Surrogate-model predictions

formula	method	remark	interface separation energy [J/m²]
TiC (100)/YH2 (111) interface	ML-estimated r2SCAN+rVV10	-	2.3
LaSb (100)/SrPd2 (111) interface	ML-estimated r2SCAN+rVV10	-	1.4
Mo3B2 (100)/WC (11-20) interface	ML-estimated r2SCAN+rVV10	-	5.2
Nb4AlC3 (0001)/TiSi2 (001) (Fddd) interface	ML-estimated r2SCAN+rVV10	-	4.3
Co2MnGa (110)/SrTiO3 (100) interface	ML-estimated r2SCAN+rVV10	this method failed a lab check: work of separation	1.9
P6/mmm ZrB2(11-20) on I41md NbP(001)	ML-estimated r2SCAN+rVV10	-	4.1
Pm-3m ScRh3(110) on R-3 La4Ti3O12(01-12)	ML-estimated r2SCAN+rVV10	this method failed a lab check: work of separation	1.6
P21/c MoO2(010) on Fm-3m Au(100)	ML-estimated r2SCAN+rVV10	-	0.7